antiperovskite Ti3AlC, single Al ↔ Ti site swap, charge: 0 by ML-r²SCAN -> energy to exchange two nearby atoms 2.4 eV
V18Cu3Se24S8 (P4/mmm) by ML-r2SCAN+rVV10 -> bulk modulus 71 GPa
monolayer MoSSe (Se side down) on Cd(10-10) by ML-r2SCAN+rVV10 -> unrelaxed work of separation 0.4 J/m²
tetragonal NaCo2ThN2 (P42/nnm), (113) surface by ML-r²SCAN -> surface energy 1.3 J/m²